These calculated values have been blurred a little, so none is exact

Formula  System  Theory  Charge-conserving binding energy for Mg_Hf(-1) + Cu_i(+2) → Mg_Hf–Cu_i(+1) [eV]
monoclinic HfO2  nearest-neighbour configuration of an interstitial Cu atom and substitutional Mg on the Hf site  approximate HSE06  2.04